A fitted model's guesses for real and hypothetical materials

When Sc₄Pd₁₅Bi [P4/mmm, #123] is calculated with ML-DFT (r2SCAN), the plasma frequency is 3.20 eV.

We ran ML-DFT (r2SCAN) on Sr5In9Bi2Rh3 [P-31m] and found that its plasma frequency is 2.57 eV.

When SrRhCu₂ [Pmmn, #59] is calculated with ML-DFT (r2SCAN), the plasma frequency is 3.55 eV.

When Sn4Bi4TeAs3 [C2/m] is calculated with ML-r2SCAN+rVV10, the plasma frequency is 4.87 eV.

We ran ML-DFT (r2SCAN) on SrCaNi₄Si₂ [P6̄m2, #187] and found that its plasma frequency is 5.41 eV.

When Ce7Sc2Cr7S14O8 [C2/m] is calculated with ML-DFT (r2SCAN), the plasma frequency is 0.63 eV.

When InZn₂Al₂ [C2/m, #12] is calculated with ML-DFT (r2SCAN), the plasma frequency is 8.66 eV.

When CuAgZnGa [P4mm, #99] is calculated with ML-DFT (r2SCAN), the plasma frequency is 8.15 eV.

When GeMo₂N₄ [R3̄m, #166] is calculated with ML-DFT (r2SCAN), the plasma frequency is 2.66 eV.

We ran ML-DFT (r2SCAN) on TiWB [Cmcm, #63] and found that its plasma frequency is 4.97 eV.

We ran ML-DFT (r2SCAN) on Ge5Bi [P6/mmm] and found that its plasma frequency is 7.66 eV.

When Ti₁₅MnSi₃Ru₁₈Au₃ [Immm, #71] is calculated with ML-DFT (r2SCAN), the plasma frequency is 2.49 eV.